Surrogate-model predictions

At the ML-r2SCAN+rVV10 level, Cu(111) on GaN(11−20) (wurtzite structure) (remark: this method failed its lab check) shows an interfacial work of separation of 1.8 J/m2.